Estimates for ideal, clean interfaces

With ML-predicted r2SCAN+rVV10, we obtain for cubic PdCu$_{3}$(110) on top of cubic RbCaF$_{3}$(110) (remark: this method failed a lab check: work of separation) an interface separation energy of 0.7 J m⁻².
Calculations on Fd-3m SrPd2(100) on P63/mmc Os(0001) with ML-predicted r2SCAN+rVV10 yield an interface separation energy of 3 J m⁻².
With ML-predicted r2SCAN+rVV10, we obtain for cubic LuPd(111) on top of cubic Rh(111) an interface separation energy of 3.9 J m⁻².
With ML-predicted r2SCAN+rVV10, we obtain for Cmcm SnSe(010) on Fd-3m ZnGa2O4(100) an interface separation energy of 0.9 J m⁻².
With ML-predicted r2SCAN+rVV10, we obtain for Fm-3m LaH2(111) on I4/mmm La2O2Te(101) (remark: this method failed a lab check: work of separation) an interface separation energy of 0.7 J m⁻².
With ML-predicted r2SCAN+rVV10, we obtain for rhombohedral ZnSnF$_{6}$(01$\bar{1}$2) on top of orthorhombic GdScO$_{3}$(110) an interface separation energy of 1.2 J m⁻².
Calculations on cubic Al(111) on top of hexagonal BaAgP(0001) with ML-predicted r2SCAN+rVV10 (remark: this method failed a lab check: work of separation) yield an interface separation energy of 0.6 J m⁻².
Calculations on tetragonal Ag$_{2}$ZnSnS$_{4}$(001) on top of orthorhombic Bi$_{2}$TeO$_{6}$(010) with ML-predicted r2SCAN+rVV10 yield an interface separation energy of 0.6 J m⁻².
With ML-predicted r2SCAN+rVV10, we obtain for hexagonal Sc$_{5}$Ge$_{3}$(0001) on top of tetragonal PdHg(101) an interface separation energy of 2.6 J m⁻².
Calculations on cubic Ir$_{2}$P(111) on top of orthorhombic Ag$_{3}$PSe$_{4}$(010) with ML-predicted r2SCAN+rVV10 (remark: this method failed a lab check: work of separation) yield an interface separation energy of 1.6 J m⁻².
Calculations on tetragonal MgTa$_{2}$O$_{6}$(100) on top of orthorhombic Te$_{2}$SO$_{7}$(010) with ML-predicted r2SCAN+rVV10 yield an interface separation energy of 0.5 J m⁻².
With ML-predicted r2SCAN+rVV10, we obtain for P4/mmm FePd(001) on P21/c MoO2(010) an interface separation energy of 3.4 J m⁻².
Calculations on hexagonal NbSi$_{2}$(0001) on top of cubic Ag(110) with ML-predicted r2SCAN+rVV10 yield an interface separation energy of 2.4 J m⁻².
With ML-predicted r2SCAN+rVV10, we obtain for Pm-3m BaMoO3(110) on Fm-3m LiF(100) (remark: this method failed a lab check: work of separation) an interface separation energy of 0.4 J m⁻².
With ML-predicted r2SCAN+rVV10, we obtain for Im-3m Nb(110) on I4/mcm Ta5Si3(110) an interface separation energy of 4.4 J m⁻².
Calculations on tetragonal FePd(101) on top of trigonal IrGe$_{4}$(0001) with ML-predicted r2SCAN+rVV10 yield an interface separation energy of 2.7 J m⁻².